Machine-learning estimates, not calculations

PrB<sub>6</sub>(111) [Pm-3m]/TmTl(110) [Pm-3m] interface
functional: ML-r2SCAN+rVV10
ideal work of separation: 1.9 J m⁻²

PbTe(100) [Fm-3m]/Si<sub>2</sub>CN<sub>4</sub>(100) [Aea2] interface
functional: ML-r2SCAN+rVV10
ideal work of separation: 0.7 J m⁻²

V(110) on a Co-terminated CoSi(111) substrate
functional: ML-r2SCAN+rVV10
remark: this method has passed no lab check, and failed one on pairs that react
ideal work of separation: 4.7 J m⁻²

Fe(110) on a La<sub>2</sub>SiO<sub>5</sub>(−101) substrate
functional: ML-r2SCAN+rVV10
remark: this method failed a lab check: a work of adhesion's change between two substrates
ideal work of separation: 1.3 J m⁻²

Mo<sub>3</sub>Ga(110) [Pm-3n]/Pt(111) [Fm-3m] interface
functional: ML-r2SCAN+rVV10
ideal work of separation: 5.3 J m⁻²

Fm-3m Ir(110) on R-3m KErTe2(10-14)
functional: ML-r2SCAN+rVV10
remark: this method failed a lab check: work of separation
ideal work of separation: 2 J m⁻²

Cmcm BaPd(010) on P-4m2 HgCdTe2(001) [zincblende (100)]
functional: ML-r2SCAN+rVV10
remark: this method failed a lab check: work of separation
ideal work of separation: 1.5 J m⁻²

I4/mmm TiGa3(112) on I4/mmm Gd2BiO2(101)
functional: ML-r2SCAN+rVV10
ideal work of separation: 1.5 J m⁻²

P4/mmm NbIr(100) on Fm-3m Pd(111)
functional: ML-r2SCAN+rVV10
ideal work of separation: 4.8 J m⁻²

ScGe(001) [Cmcm]/TaO<sub>2</sub>(100) [P4<sub>2</sub>/mnm] interface
functional: ML-r2SCAN+rVV10
ideal work of separation: 2 J m⁻²

LaH<sub>2</sub>(111) [Fm-3m]/TiSi<sub>2</sub>(010) [Cmcm] interface
functional: ML-r2SCAN+rVV10
ideal work of separation: 2.4 J m⁻²

BiOBr(001) [P4/nmm]/AgScSe<sub>2</sub>(10-12) [P-3m1] interface
functional: ML-r2SCAN+rVV10
ideal work of separation: 0.4 J m⁻²

Ti<sub>2</sub>AlN(0001) [P6<sub>3</sub>/mmc]/Ta<sub>6</sub>S(10-1) [C2/c] interface
functional: ML-r2SCAN+rVV10
ideal work of separation: 4.1 J m⁻²

Cmcm Pd3S(001) on Fm-3m TiC(100)
functional: ML-r2SCAN+rVV10
ideal work of separation: 2.2 J m⁻²

Pm-3m TiRu(110) on P63mc BeO(10-10)
functional: ML-r2SCAN+rVV10
remark: this method failed a lab check: work of separation
ideal work of separation: 2 J m⁻²

PdCoO<sub>2</sub>(0001) [R-3m]/PtSi(100) [Pnma] interface
functional: ML-r2SCAN+rVV10
ideal work of separation: 4.6 J m⁻²

PtF<sub>4</sub>(110) [Fdd2]/BP(111)B [F-43m] interface
functional: ML-r2SCAN+rVV10
ideal work of separation: 3.8 J m⁻²

ScS(100) [Fm-3m]/Zn<sub>3</sub>P<sub>2</sub>(001) [P4<sub>2</sub>/nmc] interface
functional: ML-r2SCAN+rVV10
remark: this method failed a lab check: work of separation
ideal work of separation: 0.5 J m⁻²

Al<sub>4</sub>C<sub>3</sub>(0001) [R-3m]/CsF(100) [Fm-3m] interface
functional: ML-r2SCAN+rVV10
ideal work of separation: 0.6 J m⁻²

Ce(001) on a NbO(110) substrate
functional: ML-r2SCAN+rVV10
remark: this method has passed no lab check, and failed one on pairs that react
ideal work of separation: 3.4 J m⁻²

P63/mmc AuSn(10-11) on P-3m1 SrMg2N2(0001)
functional: ML-r2SCAN+rVV10
remark: this method failed a lab check: work of separation
ideal work of separation: 1.2 J m⁻²

BeO(10-10) [P6<sub>3</sub>mc]/Ba<sub>2</sub>ZnBi<sub>2</sub>(110) [Ibam] interface
functional: ML-r2SCAN+rVV10
ideal work of separation: 0.6 J m⁻²

Cmcm YGe3(010) on P4/nmm LaCuOS(102)
functional: ML-r2SCAN+rVV10
remark: this method failed a lab check: work of separation
ideal work of separation: 1.7 J m⁻²

Fm-3m Co(111) on I41/amd Mo2N(001)
functional: ML-r2SCAN+rVV10
ideal work of separation: 3.6 J m⁻²

Rh(100) [Fm-3m]/Sc<sub>5</sub>Si<sub>3</sub>(0001) [P6<sub>3</sub>/mcm] interface
functional: ML-r2SCAN+rVV10
ideal work of separation: 4.9 J m⁻²

Pm-3m YMg(110) on R-3m LaCuO2(11-20)
functional: ML-r2SCAN+rVV10
remark: this method failed a lab check: work of separation
ideal work of separation: 1.5 J m⁻²

PdCoO<sub>2</sub>(0001) [R-3m]/ZnSnF<sub>6</sub>(11-20) [R-3] interface
functional: ML-r2SCAN+rVV10
remark: this method failed a lab check: work of separation
ideal work of separation: 1.7 J m⁻²

YB<sub>2</sub>(11-20) [P6/mmm]/CoGe(001) [C2/m] interface
functional: ML-r2SCAN+rVV10
ideal work of separation: 4.3 J m⁻²

Fm-3m YH2(110) on Fd-3m HfMo2(110)
functional: ML-r2SCAN+rVV10
ideal work of separation: 2.9 J m⁻²

Fm-3m TaN(100) on Fm-3m LiF(100)
functional: ML-r2SCAN+rVV10
remark: this method failed a lab check: work of separation
ideal work of separation: 0.6 J m⁻²

P63/mmc Tc(10-10) on Fm-3m ZrN(100)
functional: ML-r2SCAN+rVV10
ideal work of separation: 3.2 J m⁻²

Pm-3m YPt3(110) on Pmc21 InGaN2(100) [wurtzite (11-20)]
functional: ML-r2SCAN+rVV10
remark: this method failed a lab check: work of separation
ideal work of separation: 2.5 J m⁻²